This document contains no calculations or measurements, only machine-learned estimates of what each named method would give. Some random noise has been added.

Based on ML-estimated r2SCAN meta-GGA, the interfacial dopant segregation energy for the PdSn₄/Si(110) interface with Zr at an interstitial site (remark: an idealized interface) is estimated at about -2.50 eV.
Property: dopant segregation energy (positive if the dopant prefers the semiconductor interior to every interface site); system: the B interstitial at the interface that Si(001) forms with ScNiGa₂ (remark: an idealized interface); ML-estimated r2SCAN meta-GGA value: -3.9 eV.
The short answer is that the ML-estimated r2SCAN meta-GGA minimum segregation energy (interface minus semiconductor interior, at the most favourable site) for the Mo (bcc)/Si(001) heterointerface hosting one C atom in place of a host Si atom (remark: an idealized interface) is about -0.3 eV.
Modelling Sn at a site normally held by Ge at the interface that Ge(111) forms with NiSi₂ (remark: an idealized interface) with ML-estimated r2SCAN meta-GGA, one finds that the segregation energy (dopant energy at the best interface site minus that inside the semiconductor) is about -0.5 eV.
Going by ML-estimated r2SCAN meta-GGA, the interfacial dopant segregation energy for an interface between Mg (hcp) and SiGe(001) containing the As_Si substitutional defect (remark: an idealized interface) should be -2.85 eV.
At the ML-estimated r2SCAN meta-GGA level, the segregation energy for the Al_Si substitutional defect sitting between the Cr₃Ge film and the SiGe(001) surface (remark: an idealized interface) is about -1.1 eV.
For Al on a host lattice site at the plane of contact between Bi and Ge(111) (remark: an idealized interface), we find the ML-estimated r2SCAN meta-GGA interface segregation energy to be -0.7 eV.
If you need the bulk-to-interface transfer energy (dopant energy at the best interface site minus that in the semiconductor) for B on a host lattice site at the buried interface of Nb₃Pt-covered Si(001) (remark: an idealized interface), ML-estimated r2SCAN meta-GGA gives -1.2 eV.
